Machine-learning estimates, not calculations

Compound	Space group	Case	Functional	Remark	Result
wurtzite GaN	-	first-neighbour pair formed by one Be atom in an interstitial position and Si occupying one Ga site	ML-predicted HSE06	shallow levels aren't counted	transition level above valence band (+3/+1) 2.81 eV
α-Al2O3	R-3c	first-neighbour pair formed by Sn occupying one Al site and a single Ga atom replacing Al	surrogate HSE06	-	binding energy of the pair in charge state -3 -0.22 eV
ZrO2	P21/c	Au(i)(+1), monoclinic	ML-r2SCAN	-	activation energy for migration 2.34 eV
Si (elemental silicon)	-	complex formed by N on a lattice site and interstitial vanadium	estimated hybrid DFT (HSE06)	shallow levels aren't counted	transition level ε(+/0) measured from the VBM 0.54 eV
4H-SiC	P63mc	Se on the C sublattice next to Y substituting for C	ML-HSE06	-	binding energy with pair and constituents neutral 1.44 eV
Hf0.5Zr0.5O2 in hafnia's polar orthorhombic form, with Hf and Zr in alternate (001) planes	-	Br on O's site next to I on O's site	surrogate HSE06	-	binding energy in the neutral charge state 1.08 eV